Surrogate-model predictions for real and hypothetical materials.

When the (31$\bar{1}$) facet of U$_2$Fe$_2$C$_3$ in C2/m is calculated with ML-DFT-r2SCAN, the E$_{surf}$ is 1.57 J/m2.